Estimated by a model fitted to DFT

sodium nitrate (112̄0) covered by scandium digermanide (010) by ML-estimated r²SCAN+rVV10 (remark: this method failed a lab check: work of separation) -> separation work 1.21 J/m2
palladium (111) covered by ZrMo₂ (111) by ML-estimated r²SCAN+rVV10 -> separation work 5.29 J/m2
zinc selenide (111)A covered by Hf₅Ge₃ (0001) by ML-estimated r²SCAN+rVV10 (remark: this method failed a lab check: work of separation) -> separation work 2.24 J/m2
IrGe (001) covered by Pt₃Ge (211) by ML-estimated r²SCAN+rVV10 -> separation work 2.94 J/m2
body-centered cubic tungsten (111) covered by Hf₅Al₃N (101̄1) by ML-estimated r²SCAN+rVV10 -> separation work 4.51 J/m2
palladium monotelluride (101̄0) covered by chrome carbide (001) by ML-estimated r²SCAN+rVV10 -> separation work 2.3 J/m2
calcium uranate (011̄2) covered by AgScSe₂ (101̄2) by ML-estimated r²SCAN+rVV10 -> separation work 0.8 J/m2
barium bromide (100) covered by VTc (110) by ML-estimated r²SCAN+rVV10 (remark: this method failed a lab check: work of separation) -> separation work 0.81 J/m2
VIr₃ (100) covered by dizirconium silicide (101) by ML-estimated r²SCAN+rVV10 -> separation work 4.99 J/m2
barium (110) deposited on ditungsten boride (101) by ML-estimated r²SCAN+rVV10 (remark: this method has passed no lab check, and failed one on pairs that react) -> ideal work of separation (W_sep) 2.21 J/m2
Pm-3n Mo3Ge(100) on P63/mmc C(0001) by ML-estimated r²SCAN+rVV10 -> separation work 1.04 J/m2
Bi₂Te₂Se (0001) covered by silver (100) by ML-estimated r²SCAN+rVV10 (remark: this method failed a lab check: work of separation) -> separation work 0.8 J/m2
dinickel silicide (100) covered by molybdenum disilicide (001) by ML-estimated r²SCAN+rVV10 -> separation work 4.33 J/m2
IrGe₄ (101̄1) covered by tantalum monoboride (010) by ML-estimated r²SCAN+rVV10 -> separation work 3.94 J/m2
niobium (110) deposited on titanium carbide (001) by ML-estimated r²SCAN+rVV10 (remark: this method has passed no lab check, and failed one on pairs that react) -> ideal work of separation (W_sep) 3.76 J/m2
I4/mcm Ta2B(001) on P6/mmm NbAu2(11-20) by ML-estimated r²SCAN+rVV10 -> separation work 4.55 J/m2